Output of a DFT surrogate for possibly hypothetical materials

Task: estimate the ML-DFT (r2SCAN) result for Gd2O2(CN2) (space group Cc) (remark: without LO-TO splitting).
Answer: maximum zone-center phonon frequency (no LO-TO splitting) 2233 cm^-1

Q: What does ML-DFT (r2SCAN) give for monoclinic Cs3AlO3 (space group C2/m) (remark: without LO-TO splitting)?
A: The maximum zone-center phonon frequency (no LO-TO splitting) is 734 cm^-1.

Task: estimate the ML-DFT (r2SCAN) result for hexagonal HfRu7 (space group P-6m2) (remark: without LO-TO splitting).
Answer: maximum zone-center phonon frequency (no LO-TO splitting) 248 cm^-1

Task: estimate the ML-r²SCAN+U result for trigonal SiSbFeO6 (space group P-31c) (remark: without LO-TO splitting).
Answer: maximum zone-center phonon frequency (no LO-TO splitting) 804 cm^-1

Q: What does ML-r²SCAN+rVV10 give for tetragonal RbLaTiS4 (space group P4/nmm) (remark: without LO-TO splitting)?
A: The maximum zone-center phonon frequency (no LO-TO splitting) is 469 cm^-1.

Q: What does ML-r²SCAN+U give for monoclinic CsS2O4 (space group P21/c) (remark: without LO-TO splitting)?
A: The maximum zone-center phonon frequency (no LO-TO splitting) is 1205 cm^-1.

Q: What does ML-DFT (r2SCAN) give for Si3Sb4O12 (space group I-43d) (remark: without LO-TO splitting)?
A: The maximum zone-center phonon frequency (no LO-TO splitting) is 1028 cm^-1.

Task: estimate the ML-HSEsol result for orthorhombic ordered Ga0.5Al0.5P (space group Pmc21) (remark: without LO-TO splitting).
Answer: maximum zone-center phonon frequency (no LO-TO splitting) 454 cm^-1

Task: estimate the ML-r²SCAN+U+rVV10 result for orthorhombic In2VBr4 (space group Pbam) (remark: without LO-TO splitting).
Answer: maximum zone-center phonon frequency (no LO-TO splitting) 218 cm^-1

Task: estimate the ML-r²SCAN+rVV10 result for tetragonal RuBi4I2 (space group I4/m) (remark: without LO-TO splitting).
Answer: maximum zone-center phonon frequency (no LO-TO splitting) 241 cm^-1

Q: What does ML-DFT (r2SCAN) give for hexagonal LaPaO4 (space group P6222) (remark: without LO-TO splitting)?
A: The maximum zone-center phonon frequency (no LO-TO splitting) is 642 cm^-1.

Task: estimate the ML-DFT (r2SCAN) result for monoclinic Sr2MgN2 (space group P21/c) (remark: without LO-TO splitting).
Answer: maximum zone-center phonon frequency (no LO-TO splitting) 530 cm^-1

Task: estimate the ML-r²SCAN+rVV10 result for tetragonal silver antimony selenide (AgSbSe2) (space group P4/mmm) (remark: without LO-TO splitting).
Answer: maximum zone-center phonon frequency (no LO-TO splitting) 144 cm^-1

Task: estimate the ML-DFT (r2SCAN) result for Na4CuHgO4 (space group Immm) (remark: without LO-TO splitting).
Answer: maximum zone-center phonon frequency (no LO-TO splitting) 599 cm^-1

Task: estimate the ML-DFT (r2SCAN) result for monoclinic NiZnF4 (space group P21/c) (remark: without LO-TO splitting).
Answer: maximum zone-center phonon frequency (no LO-TO splitting) 528 cm^-1

Task: estimate the ML-r²SCAN+U result for monoclinic Li3Co2AsO6 (space group C2/m) (remark: without LO-TO splitting).
Answer: maximum zone-center phonon frequency (no LO-TO splitting) 651 cm^-1

Q: What does ML-r²SCAN+rVV10 give for orthorhombic Y2Cu (space group Pnma) (remark: without LO-TO splitting)?
A: The maximum zone-center phonon frequency (no LO-TO splitting) is 175 cm^-1.

Q: What does ML-DFT (r2SCAN) give for Mg7ZnFe8Rh8O32 (space group P-1) (remark: without LO-TO splitting)?
A: The maximum zone-center phonon frequency (no LO-TO splitting) is 670 cm^-1.

Task: estimate the ML-DFT (r2SCAN) result for LaNdHfO5 (space group C2/c) (remark: without LO-TO splitting).
Answer: maximum zone-center phonon frequency (no LO-TO splitting) 724 cm^-1

Q: What does ML-DFT (r2SCAN) give for Pr5NiPb3 (space group P-62m) (remark: without LO-TO splitting)?
A: The maximum zone-center phonon frequency (no LO-TO splitting) is 154 cm^-1.

Task: estimate the ML-r²SCAN+rVV10 result for Sr4SiP4 (space group P-43n) (remark: without LO-TO splitting).
Answer: maximum zone-center phonon frequency (no LO-TO splitting) 426 cm^-1

Task: estimate the ML-DFT (r2SCAN) result for monoclinic Sr2AcSbO6 (space group C2/m) (remark: without LO-TO splitting).
Answer: maximum zone-center phonon frequency (no LO-TO splitting) 696 cm^-1

Q: What does ML-r²SCAN+U give for orthorhombic LaMn2O5 (space group Pbam) (remark: without LO-TO splitting)?
A: The maximum zone-center phonon frequency (no LO-TO splitting) is 682 cm^-1.

Q: What does ML-DFT (r2SCAN) give for monoclinic Ru2Si3P (space group Pm) (remark: without LO-TO splitting)?
A: The maximum zone-center phonon frequency (no LO-TO splitting) is 498 cm^-1.